Machine-learning estimates, not calculations

Pm-3m LaZn(100) on Pm-3m NbRh3(100) by ML-predicted r2SCAN+rVV10 → work of separation (WoS) 4.38 J/m2
MgH2(110) [P42/mnm] deposited on TiO2(110) [P42/mnm] by ML-predicted r2SCAN+rVV10 → work of separation (WoS) 1.61 J/m2
P-6m2 GaSe(0001) on Pmn21 Cu2CdSiS4(010) by ML-predicted r2SCAN+rVV10 → work of separation (WoS) 0.28 J/m2
Bi(01-15) [R-3m] deposited on MoP2(010) [Cmc21] by ML-predicted r2SCAN+rVV10 → work of separation (WoS) 0.85 J/m2